Surrogate-model predictions for real and hypothetical materials:

crystalline Ti₃IrV₄ in contact with a-ZrO₂, interfacial oxygen 7 nm⁻² was studied in ML-r2SCAN (remark: a learned potential made the glass; this method failed a lab check), where its effective metal work function equals 3.78 eV.
LuBa in contact with a-Al₂O₃, interfacial oxygen 7 nm⁻² was studied in ML-r2SCAN (remark: a learned potential made the glass; this method failed a lab check), where its effective metal work function equals 3.06 eV.
CoRu in contact with a-ZrO₂ was studied in ML-r2SCAN (remark: a learned potential made the glass; this method failed a lab check), where its effective metal work function equals 4.48 eV.
crystalline Zr₃Fe in contact with a-Al₂O₃ was studied in ML-r2SCAN (remark: a learned potential made the glass; this method failed a lab check), where its effective metal work function equals 3.62 eV.
TcSi₃ in contact with a-ZrO₂ was studied in ML-r2SCAN (remark: a learned potential made the glass; this method failed a lab check), where its effective metal work function equals 3.91 eV.
Pb3Ca on amorphous SiO2 was studied in ML-r2SCAN (remark: a learned potential made the glass; this method failed a lab check), where its effective metal work function equals 3.39 eV.
Sr3Mn on amorphous ZrO2 was studied in ML-r2SCAN (remark: a learned potential made the glass; this method failed a lab check), where its effective metal work function equals 3.55 eV.
crystalline CrZrN2 on amorphous Al2O3 was studied in ML-r2SCAN (remark: a learned potential made the glass; this method failed a lab check), where its effective metal work function equals 3.36 eV.
Within ML-r2SCAN, crystalline Ta₃WN₄ in contact with a-Al₂O₃ (remark: a learned potential made the glass; this method failed a lab check) is found to have an effective metal work function of 5.01 eV.
Within ML-r2SCAN, W3N on amorphous ZrO2 (remark: a learned potential made the glass; this method failed a lab check) is found to have an effective metal work function of 4.04 eV.
Within ML-r2SCAN, Sc₃Ir in contact with a-ZrO₂ (remark: a learned potential made the glass; this method failed a lab check) is found to have an effective metal work function of 3.58 eV.
Nb₃Al in contact with a-SiO₂ was studied in ML-r2SCAN (remark: a learned potential made the glass; this method failed a lab check), where its effective metal work function equals 3.98 eV.
Within ML-r2SCAN, Re₃W in contact with a-SiO₂ (remark: a learned potential made the glass; this method failed a lab check) is found to have an effective metal work function of 4.24 eV.
Within ML-r2SCAN, MoOs on amorphous SiO2 (remark: a learned potential made the glass; this method failed a lab check) is found to have an effective metal work function of 4.14 eV.
Within ML-r2SCAN, V₃Hf in contact with a-HfO₂, interfacial oxygen 4.5 nm⁻² (remark: a learned potential made the glass; this method failed a lab check) is found to have an effective metal work function of 3.65 eV.
Within ML-r2SCAN, crystalline Nb₃ScC₄ in contact with a-SiO₂ (remark: a learned potential made the glass; this method failed a lab check) is found to have an effective metal work function of 3.92 eV.
Y₃Pt in contact with a-Al₂O₃, interfacial oxygen 4.5 nm⁻² was studied in ML-r2SCAN (remark: a learned potential made the glass; this method failed a lab check), where its effective metal work function equals 3.26 eV.
Within ML-r2SCAN, Cd₃Hf in contact with a-Al₂O₃ (remark: a learned potential made the glass; this method failed a lab check) is found to have an effective metal work function of 3.74 eV.
Within ML-r2SCAN, Pt3Pb on amorphous ZrO2 with 7 O/nm² between them (remark: a learned potential made the glass; this method failed a lab check) is found to have an effective metal work function of 5.72 eV.
IrPt on amorphous HfO2 with 4.5 O/nm² between them was studied in ML-r2SCAN (remark: a learned potential made the glass; this method failed a lab check), where its effective metal work function equals 5.83 eV.
Pd3Lu on amorphous ZrO2 was studied in ML-r2SCAN (remark: a learned potential made the glass; this method failed a lab check), where its effective metal work function equals 4.23 eV.
Within ML-r2SCAN, ZrPt on amorphous SiO2 (remark: a learned potential made the glass; this method failed a lab check) is found to have an effective metal work function of 3.73 eV.
Within ML-r2SCAN, Ga₃Ni in contact with a-SiO₂ (remark: a learned potential made the glass; this method failed a lab check) is found to have an effective metal work function of 4.22 eV.
Within ML-r2SCAN, crystalline ZrW in contact with a-Al₂O₃, interfacial oxygen 7 nm⁻² (remark: a learned potential made the glass; this method failed a lab check) is found to have an effective metal work function of 3.69 eV.
InBa in contact with a-Al₂O₃ was studied in ML-r2SCAN (remark: a learned potential made the glass; this method failed a lab check), where its effective metal work function equals 3.26 eV.
Within ML-r2SCAN, RuSr in contact with a-Al₂O₃ (remark: a learned potential made the glass; this method failed a lab check) is found to have an effective metal work function of 3.29 eV.
Ru₃Ta in contact with a-Al₂O₃, interfacial oxygen 2 nm⁻² was studied in ML-r2SCAN (remark: a learned potential made the glass; this method failed a lab check), where its effective metal work function equals 4.48 eV.
Within ML-r2SCAN, GaNb in contact with a-Al₂O₃ (remark: a learned potential made the glass; this method failed a lab check) is found to have an effective metal work function of 4.17 eV.
Within ML-r2SCAN, MnCr in contact with a-ZrO₂ (remark: a learned potential made the glass; this method failed a lab check) is found to have an effective metal work function of 4.15 eV.
crystalline Ta₃ZrC₄ in contact with a-ZrO₂, interfacial oxygen 2 nm⁻² was studied in ML-r2SCAN (remark: a learned potential made the glass; this method failed a lab check), where its effective metal work function equals 4.38 eV.
PbHf in contact with a-ZrO₂ was studied in ML-r2SCAN (remark: a learned potential made the glass; this method failed a lab check), where its effective metal work function equals 3.70 eV.